These calculated values have been blurred a little, so none is exact

* monoclinic HfO2 in P21/c, Al on Hf's site next to Nb on Hf's site: approximate DFT-HSE06 E_bind (> 0 is attractive) for Al_Hf^1- + Nb_Hf^0 ⇌ (Al_Hf-Nb_Hf)^1- 0.05 eV
* zircon (ZrSiO4), hydrogen–fluorine defect pair (H_i–F_O): approximate DFT-HSE06 trap level E_t − E_v (1−/2−) 6.4 eV
* 2H-tungsten(IV) selenide, vacancy–nitrogen defect pair (Vac_W–N_Se): approximate DFT-HSE06 (remark: N_Se–v_W(0) is lower with its parts further apart) E_bind (> 0 is attractive) for neutral pair from neutral constituents 0.06 eV
* wurtzite gallium mononitride, vacancy–iron defect pair (Vac_N–Fe_Ga): approximate DFT-HSE06 E_bind (> 0 is attractive) for Fe_Ga^0 + Vac_N^2+ ⇌ (Fe_Ga-Vac_N)^2+ 0.4 eV
* tetragonal zirconium(IV) oxide in No. 137, vacancy-mediated fluorine diffusion on the oxygen sublattice, charge state +3: approximate DFT-r2SCAN (remark: The guest and the vacancy have formal charges of one sign, so they may repel, and be kept together only by the definition) migration barrier in the (0 0 1) plane 0.35 eV
* zinc-blende ZnTe in No. 216, vacancy-mediated chlorine diffusion on the tellurium sublattice, charge state +3: approximate DFT-HSE06 (remark: The guest and the vacancy have formal charges of one sign, so they may repel, and be kept together only by the definition; The lowest form's or the saddle's largest moves, in the smaller cell and then in HSE06, add up to over 0.8 Å, so HSE06's value is less sure) ΔE_m for 3D migration 1.29 eV
* Y2O3 in Ia-3, vanadium migration by the interstitial mechanism, bixbyite, charge +2, unpaired electrons: 3: approximate DFT-HSE06 ΔE_m for 3D migration 2.29 eV
* corundum (aluminum(III) oxide), germanium–carbon defect pair (Ge_Al–C_O): approximate DFT-HSE06 E_bind (> 0 is attractive) for C_O^0 + Ge_Al^1+ ⇌ (C_O-Ge_Al)^1+ 0.76 eV
* HfZrO4 in Pc, C on O's site next to C on O's site, an ordered alloy: approximate DFT-HSE06 (remark: a level of C_O–C_O may be missing) trap level E_t − E_v (0/2−) 4.11 eV
* bixbyite diindium trioxide, fluorine–vacancy defect pair (F_i–Vac_In): approximate DFT-HSE06 (remark: v_In–F_i(-2) can rearrange into a lower defect; the host may rearrange around v_In–F_i(-2); v_In–F_i(-4) may not be converged; v_In–F_i can rearrange into a lower defect; at or just beyond a band edge in HSE06) trap depth E_c − E_t (2−/4−) -0.55 eV
* C in Fd-3m, vanadium migration by the interstitial mechanism, diamond-cubic, charge +1: approximate DFT-r2SCAN ΔE_m for 3D migration 3.22 eV
* zircon-type hafnium(IV) silicate, phosphorus–nitrogen defect pair (P_Si–N_O): approximate DFT-HSE06 E_bind (> 0 is attractive) for N_O^0 + P_Si^1+ ⇌ (N_O-P_Si)^1+ 0.45 eV
* 4H-SiC in P63mc, C on Si's site next to F on C's site: approximate DFT-HSE06 E_bind (> 0 is attractive) for neutral pair from neutral constituents 2.14 eV
* zinc-blende cadmium(II) telluride in No. 216, vacancy-mediated copper diffusion on the cadmium sublattice, charge state -2, unpaired electrons: 1: approximate DFT-r2SCAN ΔE_m for 3D migration 0.93 eV
* B4 zinc monoxide, oxygen divacancy (Vac_O–Vac_O): approximate DFT-HSE06 E_bind (> 0 is attractive) for neutral pair from neutral constituents 0.65 eV
* zinc-blende indium monophosphide in No. 216, phosphorus–carbon defect pair (P_In–C_P): approximate DFT-HSE06 E_bind (> 0 is attractive) for E_F = E_v + E_g/2 0.78 eV
* B1 magnesium monoxide, scandium dopant on a magnesium site (Sc_Mg): approximate DFT-HSE06 trap level E_t − E_v (1+/0) 6.23 eV
* zinc-blende boron nitride in No. 216, interstitial hydrogen diffusion, charge state +1: approximate DFT-r2SCAN ΔE_m for 3D migration 0.97 eV
* diamond cubic elemental silicon in No. 227, phosphorus–aluminum defect pair (P_Si–Al_Si): approximate DFT-HSE06 E_bind (> 0 is attractive) for E_F = E_v + E_g/2 0.81 eV
* tetragonal strontium titanium trioxide in No. 140, hydrogen–aluminum defect pair (H_i–Al_Ti): approximate DFT-HSE06 (remark: sensitive to the host's soft mode; the perfect host can distort, which the reference lacks) E_bind (> 0 is attractive) for n-type limit, E_F = E_c -0.2 eV
* 3C-gallium monophosphide, oxygen–cadmium defect pair (O_P–Cd_Ga): approximate DFT-HSE06 E_bind (> 0 is attractive) for Cd_Ga^1- + O_P^1+ ⇌ (Cd_Ga-O_P)^0 1.02 eV
* indium gallium zinc oxide (InGaZnO4) in No. 10, hydrogen–fluorine defect pair (H_i–F_O), chemically ordered alloy: approximate DFT-HSE06 (remark: at or just beyond a band edge in HSE06) trap level E_t − E_v (2+/0) 3.32 eV
* tetragonal germanium(IV) oxide, vacancy–antimony defect pair (Vac_O–Sb_Ge): approximate DFT-HSE06 E_bind (> 0 is attractive) for E_F = E_v + E_g/2 -0.13 eV
* wurtzite aluminium nitride in No. 186, silicon–calcium defect pair (Si_Al–Ca_Al): approximate DFT-HSE06 (remark: at or just beyond a band edge in HSE06) trap level E_t − E_v (0/2−) 5.84 eV
* zinc-blende GaAs in F-43m, Cu on Ga's site next to Ga on As's site: approximate DFT-HSE06 (remark: Cu_Ga–Ga_As can rearrange into a lower defect) E_bind (> 0 is attractive) for Cu_Ga^1- + Ga_As^0 ⇌ (Cu_Ga-Ga_As)^1- 1 eV
* beta-gallium sesquioxide in No. 12, titanium–silicon defect pair (Ti_Ga–Si_Ga): approximate DFT-HSE06 trap level E_t − E_v (2+/1+) 3.04 eV
* quartz (silicon(IV) oxide) in No. 154, zirconium–sulfur defect pair (Zr_Si–S_O): approximate DFT-HSE06 (remark: the host may rearrange around S_O–Zr_Si(+2)) trap level E_t − E_v (2+/1+) 1.58 eV
* sphalerite zinc monoselenide, nitrogen–lithium defect pair (N_Se–Li_Zn): approximate DFT-HSE06 (remark: the host may rearrange around Li_Zn–N_Se(+1)) E_bind (> 0 is attractive) for Li_Zn^1- + N_Se^1- + 3 h⁺ ⇌ (Li_Zn-N_Se)^1+ 0.57 eV
* rutile TiO2 in P42/mnm, Mg on Ti's site next to Nb on Ti's site: approximate DFT-HSE06 (remark: sensitive to the host's soft mode; the host may rearrange around Mg_Ti–Nb_Ti(+1)) trap level E_t − E_v (1+/1−) 0.82 eV
* β-trisilicon tetranitride in No. 176, interstitial gold diffusion, charge state -1: approximate DFT-r2SCAN migration barrier along [0 0 1] 0.02 eV